interface of silver niobate with K0.5Ag0.5Nb0.75Sb0.25O3 grown on LaAl0.75Ga0.25O3(001) by an ML model of a dielectric-dependent hybrid+SOC (remark: this method failed a lab check) => conduction band offset E_c(second layer) − E_c(first layer) 0.1 eV
interface of lead metastannate with Ba0.5Pb0.5SnO3 grown on SrTiO3(001) by an ML model of a dielectric-dependent hybrid+SOC (remark: this method failed a lab check) => conduction band offset E_c(second layer) − E_c(first layer) -0.4 eV
interface of lanthanum aluminate with yttrium orthoaluminate grown on K0.5Ag0.5NbO3(001) by an ML model of a dielectric-dependent hybrid+SOC (remark: this method failed a lab check) => conduction band offset E_c(second layer) − E_c(first layer) 1.3 eV
LaGaO3/KTa0.5Nb0.5O3 on Ba0.5Pb0.5TiO3(001) by an ML model of a dielectric-dependent hybrid+SOC (remark: this method failed a lab check) => conduction band offset E_c(second layer) − E_c(first layer) -2.3 eV
interface of β-Al0.25Ga1.75O3 with β-In0.5Ga1.5O3 grown on β-Ga2O3(−201) by an ML model of a dielectric-dependent hybrid+SOC (remark: this method failed a lab check) => conduction band offset E_c(second layer) − E_c(first layer) -0.4 eV
interface of β-Al0.5In0.5GaO3 with β-Al0.25Ga1.75O3 grown on β-Al0.25Ga1.75O3(−201) by an ML model of a dielectric-dependent hybrid+SOC (remark: this method failed a lab check) => conduction band offset E_c(second layer) − E_c(first layer) 0.1 eV
interface of Sr0.5Ca0.5SnO3 with LaGa0.25Sc0.75O3 grown on SrZr0.25Sn0.75O3(001) by an ML model of a dielectric-dependent hybrid+SOC (remark: this method failed a lab check) => conduction band offset E_c(second layer) − E_c(first layer) 2.6 eV
SrSn0.5Ti0.5O3/SrZr0.5Sn0.5O3 on BaTiO3(001) by an ML model of a dielectric-dependent hybrid+SOC (remark: this method failed a lab check) => conduction band offset E_c(second layer) − E_c(first layer) 1.3 eV
interface of BaSn0.5Ge0.5O3 with SrZr0.75Hf0.25O3 grown on SrZr0.5Hf0.5O3(001) by an ML model of a dielectric-dependent hybrid+SOC (remark: this method failed a lab check) => conduction band offset E_c(second layer) − E_c(first layer) 3.8 eV
interface of Ca0.5Pb0.5HfO3 with lead hafnate grown on Ba0.5Pb0.5SnO3(001) by an ML model of a dielectric-dependent hybrid+SOC (remark: this method failed a lab check) => conduction band offset E_c(second layer) − E_c(first layer) -1.2 eV
interface of potassium tantalate with strontium hafnate grown on GdScO3(001) by an ML model of a dielectric-dependent hybrid+SOC (remark: this method failed a lab check) => conduction band offset E_c(second layer) − E_c(first layer) 2.4 eV
interface of potassium tantalate with La0.5Y0.5ScO3 grown on BaTiO3(001) by an ML model of a dielectric-dependent hybrid+SOC (remark: this method failed a lab check) => conduction band offset E_c(second layer) − E_c(first layer) 2.6 eV